A fitted model's guesses for materials that may not exist

HoD3-type thulium trihydride; ML-HSE06 (remark: 4f levels left out); predicted energy gap: 0.1 eV
cobalt nickel telluride (Co₂NiTe₃) in P2₁/m; ML-HSE06; predicted energy gap: 0.0 eV
rubidium potassium indium phosphide (Rb₂KInP₂) in Ibam; ML-HSE06; predicted energy gap: 1.6 eV
CaNd₄HSe₂BrO₅ in P2₁/c; ML-DD-RSH-CAM with spin-orbit coupling (remark: 4f levels left out); predicted energy gap: 3.5 eV
NaSiAcO₄ in P-4; ML-HSE06; predicted energy gap: 5.9 eV
CdCl₂ (cadmium(II) chloride) in P4₂/mnm; ML-HSE06; predicted energy gap: 4.2 eV
lithium magnesium aluminum selenide (LiMg₂AlSe₄) in I-42m; ML-HSE06; predicted energy gap: 3.8 eV
P₁₇H₁₂O₄ in P-1; ML-HSE06; predicted energy gap: 3.0 eV
Li₃Ti₈Zn₃Ni₆Si₈ in R3m; ML-HSE06; predicted energy gap: 0.1 eV
MgIr₂·8H₂O in Cmce; ML-HSE06; predicted energy gap: 4.1 eV
SiBrCl₂ in C2/m; ML-HSE06; predicted energy gap: 5.8 eV
CsZnPO₄ (caesium zinc phosphate) in Pnma; ML-DD-RSH-CAM with spin-orbit coupling; predicted energy gap: 8.8 eV